Q: What does ML-r2SCAN+rVV10 with HSE06 band edges give for the fcc Ag (111)/tetragonal SnO2 (101) interface, fit 2 (remark: this method failed a lab check)?
A: The n-type barrier height is 0.01 eV.

Q: What does ML-r2SCAN+rVV10 with HSE06 band edges give for the tetragonal FePt (001)/tetragonal AgYTe2 (001) interface (remark: this method failed a lab check)?
A: The n-type barrier height is 0.45 eV.

Q: What does ML-r2SCAN+rVV10 with HSE06 band edges give for Fm-3m ErAs(100) on P6322 CaTa4O11(10-12) (remark: this method failed a lab check; 4f levels left out)?
A: The n-type barrier height is 1.05 eV.

Task: estimate the ML-r2SCAN+rVV10 with HSE06 band edges result for Fm-3m NiSi2(110) on Cmc21 Si2N2O(110) (remark: this method failed a lab check).
Answer: n-type barrier height 4.03 eV

Q: What does ML-r2SCAN+rVV10 with HSE06 band edges give for the cubic NiAl (110)/cubic BAs (111)A interface, fit 3 (remark: this method failed a lab check)?
A: The n-type barrier height is 1.26 eV.

Q: What does ML-r2SCAN+rVV10 with HSE06 band edges give for the bcc V (110)/tetragonal CdSiAs2 (110) interface (remark: this method failed a lab check)?
A: The n-type barrier height is 0.44 eV.

Q: What does ML-r2SCAN+rVV10 with HSE06 band edges give for the trigonal IrGe4 (0001)/spinel ZnRh2O4 (111) interface (remark: this method failed a lab check)?
A: The n-type barrier height is 1.30 eV.

Task: estimate the ML-r2SCAN+rVV10 with HSE06 band edges result for the monoclinic Pt3Si (10-1)/orthorhombic Ge2ON2 (110) interface (remark: this method failed a lab check).
Answer: n-type barrier height 2.06 eV

Task: estimate the ML-r2SCAN+rVV10 with HSE06 band edges result for the cubic Nb3Sn (110)/cubic KCl (100) interface, fit 2 (remark: this method failed a lab check).
Answer: n-type barrier height 1.30 eV

Q: What does ML-r2SCAN+rVV10 with HSE06 band edges give for the rutile RuO2 (100)/perovskite KMgH3 (110) interface (remark: this method failed a lab check)?
A: The n-type barrier height is 1.73 eV.

Task: estimate the ML-r2SCAN+rVV10 with HSE06 band edges result for the tetragonal MoSi2 (110)/rhombohedral MgCN2 (11-20) interface, fit 4 (remark: this method failed a lab check).
Answer: n-type barrier height 2.18 eV

Q: What does ML-r2SCAN+rVV10 with HSE06 band edges give for the hexagonal V2AlC (0001)/monoclinic La2Si2O7 (011) interface (remark: this method failed a lab check)?
A: The n-type barrier height is 2.54 eV.

Task: estimate the ML-r2SCAN+rVV10 with HSE06 band edges result for the tetragonal TiAl (101)/rhombohedral NdAlO3 (10-14) interface, fit 3 (remark: this method failed a lab check; 4f levels left out).
Answer: n-type barrier height 1.19 eV

Q: What does ML-r2SCAN+rVV10 with HSE06 band edges give for P213 CoSi(110) on P-4m2 AlInP2(100) [zincblende (110)] (remark: this method failed a lab check)?
A: The n-type barrier height is 0.94 eV.

Task: estimate the ML-r2SCAN+rVV10 with HSE06 band edges result for the cubic VH2 (111)/tetragonal Ba4Sb2O (001) interface (remark: this method failed a lab check).
Answer: n-type barrier height 0.40 eV

Task: estimate the ML-r2SCAN+rVV10 with HSE06 band edges result for P63/mmc Cd(0001) on R-3c LaAlO3(10-11), fit 4 (remark: this method failed a lab check).
Answer: n-type barrier height 1.15 eV